ML-r²SCAN+U predicts that NiSr2TeO6 (101) (I4/m, #87) (from the bulk band edges) has an E_vac − E_VBM of 5.21 eV. ML-HSE06 gives the (102) surface of NaCuIn2S4 (I-42m) (from the bulk band edges) an E_vac − E_VBM of 5.72 eV.